ML estimates for known or invented materials.

ML-r²SCAN+rVV10 run on Fm-3m CaF2(111) on F-43m InP(111)A, fit 2 (remark: this method failed a lab check) finished: work of separation per unit area = 0.5 J/m2
an ML model of a dielectric-dependent hybrid+SOC run on Sr0.5Pb0.5HfO3/LaAl0.25Sc0.75O3 on PbSnO3(001) (remark: this method failed a lab check) finished: CBO (LaAl0.25Sc0.75O3 − Sr0.5Pb0.5HfO3) = 1.2 eV
ML-r²SCAN+rVV10 run on monolayer InSe on Sb(01-12) finished: energy per unit area to separate the interface into unrelaxed slabs = 0.3 J/m2
ML-r²SCAN run on Al2O3/HfIr interface, interfacial oxygen 7 nm⁻² (remark: a learned potential made the glass; this method failed a lab check) finished: Φm,eff = 4.3 eV
ML-r²SCAN run on cubic iron [Fm-3m], dilute limit of In doping finished: heat of solution with respect to the pure elemental solute = 1.1 eV
ML-r²SCAN+rVV10 run on amorphous La61Mg39 oxide (remark: a learned potential made the glass) finished: elastic modulus = 87 GPa
ML-r²SCANh run on tetragonal Zr4Sr3BaO12 [I4mm] finished: optical dielectric constant = 4.1
ML-HSE06+SOC run on Zn0.8125Mg0.1875Se0.1875Te0.8125/InGaAs (87.5% In) heterostructure on GaSb(001) (remark: this method failed a lab check) finished: VBO (Zn0.8125Mg0.1875Se0.1875Te0.8125 − In0.875Ga0.125As) = -0.3 eV
ML-r²SCAN run on tetragonal AlSmMgO4 [I4mm] finished: direction-averaged phonon thermal conductivity of the isotopically pure crystal at 300 K from the Boltzmann transport equation with r2SCAN = 8 W/m-K
ML-r²SCAN run on La2N [Pc] finished: E_form = -1.0 eV/atom
ML-r²SCAN+rVV10, quasi-harmonic to first order run on monoclinic SnCs2Se2S [C2/m] finished: average linear CTE at 300 K (r2SCAN) = 28 ×10⁻⁶ K⁻¹
ML-r²SCAN+rVV10 run on triclinic N30H18O6 [P-1] finished: mh = 7 m0